Estimates, from a fitted model

For each compound: ML-estimated band gap [electron-volts]; ML-estimated Debye temperature [K]; ML-estimated thermal expansion coefficient [10⁻⁶/K]; ML-estimated bulk modulus [gigapascals]
Er₀.₁₆Lu₀.₈₄VO₄: 3.7, 408, 4.6, 140
MgGeAs₂: 1.5, 296, 5.2, 63
Bi₂Te₁.₈₄₇₇S₁.₁₃₆₃I₀.₀₀₄₇Br₀.₀₀₀₃: 0.28, 170, 15.5, 39
La₃Te₀.₂W₀.₈Cl₃O₆ (P6₃/m, hexagonal): 3.7, 324, 12.9, 90
Ba₃Sb₁.₈As₀.₂S₇: 2.1, 212, 15.5, 31
Sr₁.₉Ca₀.₁ZnMoO₆: 2.7, 386, 11.7, 140
CrNbO₀.₈S₃.₂: 1.0, 320, 9.7, 53
Cs₂CdI₃.₉₆Br₀.₀₄: 3.7, 89.1, 34.6, 9
GdAgTe₁.₈Pt₀.₂: 0.9, 176, 13.6, 51
GeHg₂S₄: 2.2, 187, 9.9, 42
InP₀.₆Sb₀.₄: 0.60, 247, 5.0, 60
LiNd2CdP3: 1.0, 310, 12.0, 65
NdIn0.85Sc0.15O3: 4.2, 425, 9.3, 160
In₀.₂Ga₁.₈S₃ (Cc, monoclinic): 3.0, 295, 9.2, 45
CsGaP₂S₇: 3.2, 201, 18.7, 17
Rb₆FeS₄ (P6₃mc, hexagonal): 2.1, 172, 26.4, 22
Ni₀.₈Zn₀.₂F₂: 5.8, 457, 12.5, 110
Cu₆In₄Hg₃S₁₂: 1.0, 231, 7.7, 68
Eu₃Fe₅S₁₂: 0.56, 270, 14.1, 51
Ba5Ho8Fe4O21: 2.1, 362, 10.4, 130
K₂PdSe₂: 1.5, 202, 27.1, 32
SnAs₀.₀₉Ge₂.₉₁Te₄: 0.55, 192, 15.0, 33
InV₄Se₈: 0.18, 264, 11.4, 79
Ba₂.₉₇Sr₀.₀₃FeSb₂O₉: 2.1, 359, 11.0, 120